Machine-learning estimates, not calculations

baddeleyite (O2Zr), Zr-site Mn next to K in an interstitial position (Mn_Zr–K_i) | ML-HSE06 | E_bind (> 0 is attractive) for (Mn_Zr–K_i)⁻ from Mn_Zr²⁻ + K_i⁺ 0.94 eV
cubic O3Y2, O-site N next to K in an interstitial position (N_O–K_i) | ML-HSE06 | E_bind (> 0 is attractive) for (N_O–K_i)⁵⁺ from N_O⁴⁺ + K_i⁺ -0.8 eV
hexagonal La2O3 (P-3m1), La-site C next to La-site Mo (CLa–MoLa) | ML-predicted HSE06 | E_bind (> 0 is attractive) for neutral pair from neutral constituents 1.86 eV
wurtzite ZnO (P63mc), C on O's site next to F on O's site | ML-HSE06 | E_bind (> 0 is attractive) for p-type limit, E_F = E_v -1.47 eV
monoclinic HfO2 (P21/c), S on O's site next to interstitial C | estimated HSE06 | E_bind (> 0 is attractive) for (S_O–C_i)²⁻ from S_O⁰ + C_i²⁻ 0.68 eV
α-quartz O2Si, Si-site Be next to Si-site Fe (BeSi–FeSi) | surrogate HSE06 | E_bind (> 0 is attractive) for E_F = E_v + E_g/2 -0.72 eV
rutile O2Ti (P42/mnm), Ti-site Sn next to Ti-site Zn (SnTi–ZnTi) | ML-estimated HSE06 | E_bind (> 0 is attractive) for (Sn_Ti–Zn_Ti)⁺ from Sn_Ti⁰ + Zn_Ti⁺ 0.08 eV
c-Si, substitutional Te atom next to Na in an interstitial position (Te_Si–Na_i) | ML-estimated HSE06 | E_bind (> 0 is attractive) for (Te_Si–Na_i)²⁺ from Te_Si⁺ + Na_i⁺ -0.23 eV
2H-S2W (P63/mmc), S-site Cl next to W-site In (ClS–InW) | ML-HSE06 | E_bind (> 0 is attractive) for (Cl_S–In_W)⁻ from Cl_S⁺ + In_W²⁻ 1.45 eV
rock-salt MgO, Mg-site Li next to O-site N (LiMg–NO) | ML-HSE06 | E_bind (> 0 is attractive) for (Li_Mg–N_O)³⁺ from Li_Mg⁰ + N_O³⁺ 2.63 eV
3C-SiC (F-43m), Cd on C's site next to N on C's site | ML-predicted HSE06 | E_bind (> 0 is attractive) for (Cd_C–N_C)⁰ from Cd_C⁻ + N_C⁺ 0.93 eV
beta-Ga2O3 (C2/m), Ga-site Ge next to Fe in an interstitial position (Ge_Ga–Fe_i) | surrogate HSE06 | E_bind (> 0 is attractive) for (Ge_Ga–Fe_i)²⁺ from Ge_Ga⁺ + Fe_i⁺ -0.51 eV
CuAu-I ordered As2GaIn, As-site Te next to Ga-site Zn (TeAs–ZnGa), chemically ordered alloy | ML-HSE06 | E_bind (> 0 is attractive) for n-type limit, E_F = E_c 0.44 eV
zinc-blende AsB, B-site Be next to B-site La (BeB–LaB) | surrogate HSE06 | E_bind (> 0 is attractive) for (Be_B–La_B)⁻ from Be_B⁻ + La_B⁰ 0.06 eV
bixbyite In2O3 (Ia-3), O-site Se next to In-site Ti (SeO–TiIn) | surrogate HSE06 | E_bind (> 0 is attractive) for neutral pair from neutral constituents 0.14 eV
wurtzite GaN (P63mc), Ga interstitial next to Mn in an interstitial position (Ga_i–Mn_i) | ML-HSE06 | E_bind (> 0 is attractive) for neutral pair from neutral constituents 1.23 eV
β-N4Si3, Si-site Hf next to Si-site Zr (HfSi–ZrSi) | ML-HSE06 | E_bind (> 0 is attractive) for (Hf_Si–Zr_Si)⁻ from Hf_Si⁰ + Zr_Si⁻ 0.43 eV
h-BN (P63/mmc), Al on B's site next to Ge on B's site | ML-HSE06 | E_bind (> 0 is attractive) for neutral pair from neutral constituents 0.21 eV
cubic Sc2O3 (Ia-3), Hf on Sc's site next to Te on O's site | ML-HSE06 | E_bind (> 0 is attractive) for (Hf_Sc–Te_O)³⁻ from Hf_Sc⁻ + Te_O²⁻ 0.69 eV
GaInO4Zn (P2/m), Zn-site Be next to Zn-site Sb (BeZn–SbZn), chemically ordered alloy | surrogate HSE06 | E_bind (> 0 is attractive) for neutral pair from neutral constituents 0.27 eV
rhombohedral AlLaO3, La-site Hf next to La-site P (HfLa–PLa) | surrogate HSE06 | E_bind (> 0 is attractive) for (Hf_La–P_La)²⁻ from Hf_La⁰ + P_La²⁻ 0.88 eV
2H-MoS2, S-site P next to Cr in an interstitial position (P_S–Cr_i) | estimated HSE06 | E_bind (> 0 is attractive) for (P_S–Cr_i)⁺ from P_S⁻ + Cr_i²⁺ 1.19 eV
zinc-blende InP (F-43m), In-site Ti next to an In interstitial (Ti_In–In_i) | ML-predicted HSE06 | E_bind (> 0 is attractive) for (Ti_In–In_i)²⁺ from Ti_In⁺ + In_i⁺ 0.29 eV
wurtzite AlN, N-site Se next to an Al interstitial (Se_N–Al_i) | ML-predicted HSE06 | E_bind (> 0 is attractive) for p-type limit, E_F = E_v -1.41 eV
corundum (Al2O3), O-site As next to K in an interstitial position (As_O–K_i) | ML-HSE06 | E_bind (> 0 is attractive) for (As_O–K_i)⁵⁺ from As_O⁴⁺ + K_i⁺ -0.91 eV
HfZrO4 (Pc), C on O's site next to S on O's site, an ordered alloy | ML-predicted HSE06 | E_bind (> 0 is attractive) for (C_O–S_O)²⁻ from C_O²⁻ + S_O⁰ 0.17 eV
cassiterite (O2Sn), Sn-site La next to Sn-site Sb (LaSn–SbSn) | ML-predicted HSE06 | E_bind (> 0 is attractive) for (La_Sn–Sb_Sn)²⁺ from La_Sn⁺ + Sb_Sn⁺ -0.04 eV
diamond-cubic Ge (Fd-3m), Te on Ge's site next to interstitial Cr | surrogate HSE06 | E_bind (> 0 is attractive) for (Te_Ge–Cr_i)²⁺ from Te_Ge²⁺ + Cr_i⁰ 0.35 eV
diamond (C), substitutional Mg atom next to O in an interstitial position (Mg_C–O_i) | ML-estimated HSE06 | E_bind (> 0 is attractive) for (Mg_C–O_i)²⁻ from Mg_C²⁻ + O_i⁰ 1.65 eV
zinc-blende SeZn (F-43m), Zn-site Ga next to Se-site Si (GaZn–SiSe) | ML-estimated HSE06 | E_bind (> 0 is attractive) for (Ga_Zn–Si_Se)⁻ from Ga_Zn⁺ + Si_Se²⁻ 1.37 eV
alpha-OSn (P4/nmm), Sn-site K next to Sn-site Ta (KSn–TaSn) | ML-estimated HSE06 | E_bind (> 0 is attractive) for neutral pair from neutral constituents 0.9 eV
tetragonal GeO2, Ge-site B next to Ge-site Si (BGe–SiGe) | ML-predicted HSE06 | E_bind (> 0 is attractive) for (B_Ge–Si_Ge)⁻ from B_Ge⁻ + Si_Ge⁰ 0.07 eV